Estimated by a model fitted to DFT

* tetragonal Nb₃B₂(100)/hexagonal Ti(101̄0) interface: ML-predicted r²SCAN+rVV10 interfacial work of separation 5.1 J/m^2
* cubic KCl(110)/tetragonal AlInP₂(001) [zincblende (100)] interface: ML-predicted r²SCAN+rVV10 interfacial work of separation 0.5 J/m^2
* cubic Ir(110)/orthorhombic LaGaO₃(001) interface: ML-predicted r²SCAN+rVV10 (remark: this method failed a lab check: work of separation) interfacial work of separation 2.2 J/m^2
* hexagonal Zr(0001)/tetragonal RuO₂(100) interface: ML-predicted r²SCAN+rVV10 interfacial work of separation 6.5 J/m^2
* Fm-3m CdF2(111) on Fdd2 PtF4(110): ML-predicted r²SCAN+rVV10 interfacial work of separation 0.8 J/m^2
* Im-3m Na(100) on Pm-3m YPt3(110): ML-predicted r²SCAN+rVV10 interfacial work of separation 2.2 J/m^2
* tetragonal NbTe₄(111)/cubic Ir(111) interface: ML-predicted r²SCAN+rVV10 interfacial work of separation 2.3 J/m^2
* Cmcm YSi(010) on P-62m TaN(11-20): ML-predicted r²SCAN+rVV10 interfacial work of separation 2.6 J/m^2
* P-6m2 MoC(10-10) on I-42d AgGaTe2(103): ML-predicted r²SCAN+rVV10 (remark: this method failed a lab check: work of separation) interfacial work of separation 1.4 J/m^2
* hexagonal MgB₂(101̄1)/cubic SnTe(110) interface: ML-predicted r²SCAN+rVV10 (remark: this method failed a lab check: work of separation) interfacial work of separation 1.2 J/m^2
* tetragonal CoPt(100)/orthorhombic BaAg₂(011) interface: ML-predicted r²SCAN+rVV10 interfacial work of separation 2.2 J/m^2
* monoclinic Ni₃Sn₄(201̄)/cubic LaMg₃(100) interface: ML-predicted r²SCAN+rVV10 interfacial work of separation 2.4 J/m^2
* hexagonal Ru(0001)/hexagonal K₃As(101̄1) interface: ML-predicted r²SCAN+rVV10 (remark: this method failed a lab check: work of separation) interfacial work of separation 1.4 J/m^2
* P-3m1 MgI2(0001) on Fm-3m SrCl2(111): ML-predicted r²SCAN+rVV10 interfacial work of separation 0.2 J/m^2
* Pnnm Ti2Se(110) on I4/mmm OsAl2(001): ML-predicted r²SCAN+rVV10 (remark: this method failed a lab check: work of separation) interfacial work of separation 2.9 J/m^2
* tetragonal IrO₂(101)/tetragonal FePt(001) interface: ML-predicted r²SCAN+rVV10 interfacial work of separation 4 J/m^2